## K2Co2O5 (space group Cmcm)
ML-r2SCAN meta-GGA results
hole mass: 10.2 m_e